# Properties predicted by machine learning for materials that may not exist (not calculations)

orthorhombic ZnSb2Te18P7 [Pmmm]; ML-rev-vdW-DF2; V/N 31.2 Å3/atom